About these data: all values are estimated by a machine-learned model of the named method and are neither calculated nor measured. Some random noise has been added.

This section concerns a defect pair in GaP with the S_i defect next to the Al-on-Ga substitution, whose pair dissociation energy (energy needed to split the neutral pair into isolated neutral defects) in ML-estimated HSE06 is 0.05 eV.
Here the best-site segregation energy (interface minus semiconductor interior) for P at a site normally held by Ge located at the Ge(111)/Pt boundary (remark: an idealized interface) is given by ML-estimated r2SCAN as about -1.5 eV.
ML-estimated r2SCAN+rVV10 relaxed separation energy per unit area for Pd(001) in contact with rock salt-type TiN(001) across an interface containing H at 1/3 monolayer coverage (remark: this method has passed no lab check, and failed one on pairs that react): 2.5 J/m².
For the defect binding energy (pair and separate parts all uncharged, positive means bound) of the nearest-neighbour pair of a single Zn atom replacing Si and one H atom in an interstitial position in SiGe, ML-estimated HSE06 yields about 2.1 eV.
[ML-estimated r2SCAN] The best-site segregation energy (interface minus semiconductor interior) for the C interstitial at the interface that Si(001) forms with Ti2Ga3 (relaxed from COD 1522704) (remark: an idealized interface) is -3.1 eV.
What does ML-estimated HSE06 give for the neutral binding energy (referenced to the two isolated neutral defects, positive if pairing is favoured) of a single F interstitial and the In_Ge substitutional defect side by side in germanium? about 1.0 eV.
The ML-estimated r2SCAN solute segregation energy (energy with the dopant at its preferred interface site less that with it in the semiconductor) for Ga on a host lattice site at the junction of PdSi (MnP type) and Si(110) (remark: an idealized interface) is about -0.7 eV.
With the ML-estimated HSE06 functional, the binding energy (neutral pair relative to its separate neutral parts, positive if bound) for germanium with Si at a site normally held by Ge sitting right next to interstitial Cl works out to 0.4 eV.
